All results below come from a machine-learned surrogate that estimates what the named method would give; none is a calculation or measurement. Some random noise has been added.

The surrogate r2SCAN+rVV10 result for the work of adhesion (energy per area to part the interface into relaxed surfaces, leaving the impurity where the energy is lower) of CuAu(101) on rock salt-type NaF(001) with 6.4e14 S atoms per square centimetre where the two meet (remark: this method failed a lab check: a work of adhesion's change between two substrates) is 0.5 J/m2.
The surrogate HSE06 prediction for the pair stabilization energy (energy saved by combining two neutral defects into a neutral complex) of Li at an interstitial site immediately neighbouring an interstitial Na atom in silicon is 0.46 eV.
The dopant segregation energy (positive if the dopant prefers the semiconductor interior to every interface site) for MnSi on SiGe(001) with Se substituting for Si at the interface (remark: an idealized interface), according to surrogate r2SCAN, is -2.0 eV.
Entry for the nearest-neighbour pair of the C_O substitutional defect and one Ga atom in place of a host Al atom in rhombohedral LaAlO3: surrogate HSE06 binding energy (neutral pair relative to its separate neutral parts, positive if bound) = 0.0 eV.
With surrogate HSE06, the complex binding energy (sum of the two neutral formation energies minus that of the neutral pair) for Ag at a site normally held by Si and substitutional S on the Si site in adjacent positions in the Si lattice is 2.22 eV.
Using surrogate HSE06, we find that the complex binding energy (sum of the two neutral formation energies minus that of the neutral pair) for the Fe_Si substitutional defect paired with the Nb interstitial at nearest-neighbour distance in silicon is about 2.6 eV.
Surrogate HSE06 | the nearest-neighbour configuration of Hf at an interstitial site and the Ni-on-B substitution in cubic BN | neutral binding energy (referenced to the two isolated neutral defects, positive if pairing is favoured) | 4.8 eV
Applied to a layer of Bi(0001) on a substrate of ruthenium diboride-type OsB2(110) with a sheet density of 9.0e14 H atoms per cm² sandwiched between them (remark: this method has passed no lab check, and failed one on pairs that react), surrogate r2SCAN+rVV10 gives the relaxed work of separation (cost per unit area of detaching the film, with the impurity on the more favourable face) as 0.7 J/m².
Surrogate r2SCAN puts the interfacial work of separation (both surfaces relaxed, impurity retained by the one that binds it more strongly) for TiSi(110) (FeB structure) coated with Rh(111), with 0.24 ML of C at the boundary (remark: not checked against measurements) at 3.67 J/m2.
In this work, the total binding energy (energy released on assembling the neutral cluster from isolated neutral defects) for a complex of one vacancy and one C and three B on adjoining lattice sites in germanium at the surrogate HSE06 level is 0.28 eV.
Here the interfacial segregation energy (energy at the preferred interface site, taking the semiconductor interior as zero) for the Mo/Si(111) interface with a substitutional Se atom (remark: an idealized interface) is given by surrogate r2SCAN as -1.6 eV.
